glassy Hf₄₆O₅₄ (ρ = 1.514 g/cm³) by ML-r2SCAN+rVV10 (remark: a learned potential made the glass) => Young's modulus of elasticity 129 GPa
intermetallic TaPtAl [P6₃/mmc] by ML-hybrid DFT (HSE06) => estimated band-gap energy 0.00 eV
Li₂Y₂MgSiGe₃ [P4mm] by ML-r2SCAN, quasi-harmonic to first order => average linear CTE at 300 K (r2SCAN) 15.5 ppm/°C
glassy Si₀.₈₉Ti₀.₁₁OxNy (N/(N+O) = 0.07) by ML-DFT (r2SCAN) (remark: a learned potential made the glass) => energy of formation per atom -2.78 eV atom⁻¹